# Learned estimates of DFT results for known or invented materials (not calculations)

junction between AlSb and Zn₀.₆₂₅Cd₀.₃₇₅S₀.₃₇₅Se₀.₆₂₅, coherently strained to (001)-oriented GaSb by ML-HSE06+SOC (remark: this method failed a lab check) -> conduction band offset (Zn₀.₆₂₅Cd₀.₃₇₅S₀.₃₇₅Se₀.₆₂₅ relative to AlSb) -1.03 eV
non-crystalline zirconium lanthanum hafnium oxide (La/(Zr+La+Hf) = 0.21, Hf/(Zr+La+Hf) = 0.18) by ML-r2SCAN+rVV10 (remark: a learned potential made the glass) -> energy of formation -3.72 eV per atom